Estimated by a model fitted to DFT

A complex of the Pd-on-Si substitution and the N_i defect at nearest-neighbour separation in 4H-SiC in P63mc was studied in estimated HSE06 (remark: shallow levels aren't counted), where its 0/-1 ionization level above the VBM equals 1.45 eV.
Se in interstitial configuration in the -2 charge state in monoclinic HfO2 was studied in ML-r2SCAN, where its rate-limiting migration barrier equals 1.97 eV.